# Surrogate-model predictions for real and hypothetical materials (not simulated directly)

Q: What does ML-GGA-PBEsol give for Sn<sub>3</sub>Te<sub>2</sub>Se (P4/m)?
A: The shear modulus is 22 GPa.

Q: What does ML-r²SCAN with HSE06 band edges give for Sc3RuC4 on Ge(001) (remark: this method failed a lab check)?
A: The electron barrier is 0.3 eV.

Task: estimate the ML-r²SCAN result for the (001) surface of NaPr2Ni2Sb4Pd3 (P1).
Answer: surface energy 0.8 J/m2

Task: estimate the ML-r²SCAN result for a film of crystalline NbRe on a-ZrO<sub>2</sub>, with 7 interfacial O atoms per nm² (remark: a learned potential made the glass; this method failed a lab check).
Answer: effective work function 4.2 eV

Task: estimate the ML-r²SCAN result for Nb5Co3Si3Rh4 (Pnma).
Answer: plasma frequency 1.7 eV

Q: What does an ML model of the study of adsorption in HSE06+D4 (starting from r²SCAN+rVV10's structures) give for a Sc<sub>2</sub>Fe<sub>3</sub>Ag<sub>4</sub>(001) slab (Cmce)?
A: The adsorption energy of O by HSE06+D4 is 0.2 eV.

Q: What does ML-r²SCAN+rVV10 give for amorphous S-Ge-Sb (36 at.% Ge and 15 at.% Sb, balance S) (remark: a learned potential made the glass)?
A: The formation energy is -0.1 eV/atom.

Task: estimate the ML-r²SCAN+rVV10 result for silver(111)/Mg-terminated aluminium diboride-type magnesium diboride (0001) (remark: this method failed a lab check).
Answer: work of separation 2.2 J/m²

Task: estimate the ML-r²SCAN result for Ba/Si site exchange in Ba<sub>2</sub>CdSi<sub>2</sub>O<sub>7</sub> (P-42<sub>1</sub>m) (charge: 0).
Answer: energy to exchange two nearby atoms 6.1 eV

Q: What does ML-r²SCAN give for La<sub>3</sub>Fe<sub>4</sub>Si<sub>4</sub> (I-43m)?
A: The plasma frequency is 1.2 eV.

Task: estimate the ML-r²SCAN+rVV10 with HSE06 band edges result for W vacancy in WSeS (P-6m2) (in the growth that favours it most) (remark: further charges may be stable).
Answer: formation energy with Fermi level in mid gap 3.5 eV

Q: What does ML-r²SCAN+rVV10 with HSE06 band edges give for R-3m RbYS2(10-14) on P3121 GeO2(10-10)?
A: The valence offset (film less substrate) is 2.5 eV.